According to ML-r²SCAN+rVV10, Fm-3m ScN(100) on P4mm BaTiO3(100), fit 2 (remark: this method failed a lab check) has a work of interfacial separation of 1.54 J m⁻².
At the ML-DFT (r2SCAN) level, MgWMoN4 in P2/m shows a modulus of rigidity (G) of 199 GPa.
At the ML-r²SCAN+rVV10 level, the TaGa2O3 (10-13) surface in #162 shows a surface energy of 0.62 J m⁻².
At the ML-r²SCAN+U level, Co2LiO4 in #10 shows an electron band mass of 5.0 m_e.
According to ML-DFT (r2SCAN), AlFe2Ho in #194 has a compression modulus of 94 GPa.
According to ML-hybrid DFT (HSE06), a-(Al2O3)0.388(SiO2)0.343(La2O3)0.104(MgO)0.164 (remark: a learned potential made the glass) has an estimated electronic band gap taking tail states into account of 5.43 eV.
According to ML-DFT (r2SCAN), ScPd deposited on InAlP2(110) has an interfacial energy γ of -0.16 J m⁻².
At the ML-DFT (r2SCAN) level, Ge3In in #115 shows an average linear thermal expansion coefficient at 300 K of 7.6 10⁻⁶/K.